Estimates, from a fitted model

For each compound: ML-estimated formation energy [eV/atom]; ML-estimated volume per atom [Å³]; ML-estimated thermal conductivity k [W/(cm K)]; ML-estimated Debye temperature [K]
Cu(KTe)2: -0.79, 33.4, 0.009, 169
AlLi₃As₂: -0.78, 17.77, 0.057, 424
Pd₁₃Lu: -0.21, 15.41, 0.45, 268
FeI₃: -0.30, 35.6, 0.011, 120
Pt₂Sr₃S₇: -1.3, 22.7, 0.020, 247
CdAlSiO4Br: -2.6, 14.18, 0.024, 394
Ba₃O₄: -2.6, 19.54, 0.013, 260
MnPCl₄: -1.1, 25.4, 0.019, 187
MgAl5C4N3: -0.68, 10.57, 0.11, 793
Pd₂.₀₈₅S₂.₂₅Te₀.₇₅: -0.37, 19.48, 0.072, 230
Pd₂Ga₁₀Gd₁₅: -0.70, 24.6, 0.040, 230
Ge₃Bi₂.₉₅Nb₀.₀₅O₁₀.₅: -1.6, 14.76, 0.017, 310
H6BBiO6: -1.3, 9.63, 0.011, 308
Sn₃Se₅: -0.43, 26.1, 0.018, 177
PrAlBr6: -1.8, 32.1, 0.0052, 145
CoTe₁.₇₅Se₀.₂₅: -0.27, 21.0, 0.09, 269
WFe₂K₂Br₆Cl₆: -1.2, 28.5, 0.0073, 147
LaTa4FeS10: -1.3, 19.38, 0.014, 293
Fe₂GaCaLiO₆: -2.2, 10.99, 0.040, 501
Hf₅Sb₃: -0.68, 21.8, 0.041, 212
Tl₂Pr₃Na₃F₁₄: -3.5, 15.48, 0.011, 276
Co₂Be₁₇: -0.12, 8.20, 0.66, 999
La₂Cl₅: -2.6, 27.3, 0.009, 226
Al₀.₄₅Ga₀.₅₅N: -1.2, 10.98, 0.41, 728